Estimates, from a fitted model

For each compound: ML-estimated lattice thermal conductivity [W/(m K)]; ML-estimated polycrystalline shear modulus [GPa]; ML-estimated coefficient of linear thermal expansion [10⁻⁶/K]; ML-estimated mean atomic volume [Å³]; ML-estimated formation energy [eV/atom]
MgGe3Al2S10 | 2.9, 19.0, 7.8, 23, -0.88
intermetallic SrMg2Bi2 | 4.0, 24.6, 15, 32, -0.68
Sr0.9Ir0.1Au2S2 (strontium iridium gold sulfide) | 0.9, 13.9, 14, 23, -0.85
TlGeBi3S7 | 0.58, 18.2, 13, 25, -0.39
Mg5Al2As6 (magnesium aluminum arsenide) (#62) | 2.5, 31.8, 12, 22, -0.62
Ba0.85Ir4As11.88Bi0.12 | 5.5, 72, 8, 19.1, -0.54
Ca5Ga2Sb6 (calcium gallium antimonide) | 1.2, 25.2, 16, 29, -0.85
Nd0.85Rh4As2.4Si9.6 | 5.6, 64, 9, 16.1, -0.53
ErGeTe3 | 1.4, 16.1, 13, 31, -0.81
Zr0.06Ti0.94SeS | 1.6, 24.9, 17, 21, -1.36
AgGa0.66In0.34S2 (silver gallium indium sulfide) | 0.74, 18.9, 6.1, 22, -0.59
Tl4Sn5Bi8Se24 (thallium tin bismuth selenide) | 0.59, 16.7, 15, 28, -0.38
Al2SnSe4 (R-3m) | 1.8, 17.8, 14, 25, -0.86
Cu0.51Ag0.49InTe2 (copper silver indium telluride) | 2.0, 16.8, 8, 31, -0.31
NaZn4P3 (sodium zinc phosphide) | 1.7, 27.7, 20, 18.9, -0.39
Mg1.66Hg1.34P2 (magnesium mercury phosphide) | 1.2, 25.0, 16, 21, -0.41
HgSe2Ag2 | 0.32, 13.7, 20, 23, -0.19
YbBa2Sb2 | 1.1, 18.9, 16, 38, -1.23
Cd2Cu8GeSe8 | 1.6, 22.8, 11, 21, -0.33
intermetallic EuBe2Bi2 | 6.4, 29.8, 13, 24, -0.32
As9Ge2Rb3Se17 | 0.57, 10.6, 22, 28, -0.38
PrGaTe3 (praseodymium gallium telluride) | 1.0, 19.5, 14, 31, -1.09
SiBiSe3 | 1.3, 16.0, 13, 27, -0.44
Cu0.9InMg0.1S2 | 4.4, 24.8, 9, 21, -0.65